Wherever a method is named below, the value is a machine-learned estimate of what it would give, not a calculation or measurement. Some random noise has been added.

If you need the work of adhesion (energy per area to part the interface into relaxed surfaces, leaving the impurity where the energy is lower) for the In(101)/rock salt-type VC(110) interface with 8.9e14 Cl atoms per square centimetre (remark: this method has passed no lab check, and failed one on pairs that react), surrogate r2SCAN+rVV10 gives 0.60 J/m2.
Entry for Cu(111) on orthorhombic perovskite-type LaScO3(100) with 5.1 atoms of F per square nanometre between them (remark: this method failed a lab check: a work of adhesion's change between two substrates): surrogate r2SCAN+rVV10 relaxed work of separation (impurity left on the energetically preferred surface) = about 2.0 J/m2.
With exchange and correlation described by surrogate r2SCAN+rVV10, the interfacial work of separation (both surfaces relaxed, impurity retained by the one that binds it more strongly) for the Sn(100)/Mo2N(101) (anti-anatase structure) stack with 2.6 atoms of S per square nanometre between the layers (remark: this method has passed no lab check, and failed one on pairs that react) is 1.4 J/m2.
Using surrogate r2SCAN, we find that the film-substrate work of separation (including relaxation, with the impurity remaining on the surface where it is more stable) for delafossite-type PtCoO2(01-12) covered first with Mg at 5.8 atoms per nm² and then with Pt(111) (remark: not checked against measurements) is 1.7 J/m2.
Estimated relaxed work of separation (impurity left on the energetically preferred surface) for Ta(110) on N-ended Ta2N(-12-11) (ε-Fe2N structure) with 4.9 C atoms per square nanometre where the two meet (remark: not checked against measurements) (surrogate r2SCAN): 3.92 J/m2.
With surrogate r2SCAN+rVV10, the work of adhesion (energy per area to part the interface into relaxed surfaces, leaving the impurity where the energy is lower) for the Pd(111)/ZrO2(210) (polar orthorhombic hafnia structure) interface with S at 9.5 atoms per nm² (remark: this method failed a lab check: a work of adhesion's change between two substrates) is about 0.6 J/m².
Our surrogate r2SCAN estimate of the film-substrate work of separation (including relaxation, with the impurity remaining on the surface where it is more stable) for an interface holding 8.9 atoms of Zr per square nanometre between Sn(100) and SrO(110) (rock salt structure) (remark: not checked against measurements) is 1.5 J/m2.
We consider AgMg(110) on IrO2(100) (rutile structure) with Ti at a coverage of 0.92 ML where the two meet (remark: this method has passed no lab check, and failed one on pairs that react), for which the surrogate r2SCAN+rVV10 interfacial work of separation is about 0.61 J/m2.
The separation energy per unit area (after relaxation, impurity kept on the side that minimizes the energy) that surrogate r2SCAN assigns to Au(111) bonded to Re-ended rhenium diboride-type ReB2(0001) with Al at 0.71 monolayer coverage in between (remark: not checked against measurements) is 2.74 J/m2.
System: Ir(001) bonded to antifluorite-type Na2O(111) with 5.8e14 atoms/cm² of S in between (remark: not checked against measurements); functional: surrogate r2SCAN; impurity-modified work of separation: 0.6 J/m².
The impurity-modified work of separation for the Au(111)/rhombohedral oxyfluoride-type YOF(0001) junction incorporating Mg impurities at 2.0e14 cm⁻² (remark: not checked against measurements), according to surrogate r2SCAN, is about 0.6 J/m².
Estimated interfacial work of separation (both surfaces relaxed, impurity retained by the one that binds it more strongly) for Ag(111) on orthorhombic perovskite-type LaGaO3(010) with 8.8 atoms of C per square nanometre trapped beneath the film (remark: this method failed a lab check: a work of adhesion's change between two substrates) (surrogate r2SCAN+rVV10): about 0.49 J/m2.
The surrogate r2SCAN work of separation for La(111) in contact with Hf-ended aluminium diboride-type HfB2(0001) across an interface containing C at 10.5 atoms per nm² (remark: not checked against measurements) is 3.7 J/m².
Surrogate r2SCAN impurity-modified work of separation for an interface holding 9.9 Cl atoms per square nanometre between Sb(0001) and RuB2(110) (ruthenium diboride structure) (remark: not checked against measurements): 0.0 J/m².
At the surrogate r2SCAN level, the relaxed work of separation (cost per unit area of detaching the film, with the impurity on the more favourable face) for the K(110)/calcium hexaboride-type LaB6(111) interface after the addition of Zr impurities at 9.4e14 cm⁻² (remark: not checked against measurements) is 0.8 J/m2.
Within the surrogate r2SCAN+rVV10 approximation, the relaxed film-substrate work of separation for CoAl(110) bonded to C54-type TiSi2(001) with a sheet density of 6.4e14 H atoms per cm² in between (remark: this method has passed no lab check, and failed one on pairs that react) takes the value 2.70 J/m².
Question: For a film of CuZn(110) on baddeleyite-type HfO2(111) with Cl at a dose of 4.1e14 cm^-2 at the interface (remark: this method failed a lab check: a work of adhesion's change between two substrates), what is the work of separation (relaxed, with the impurity staying on whichever surface gives the lower energy) in surrogate r2SCAN+rVV10? Answer: 0.61 J/m2.
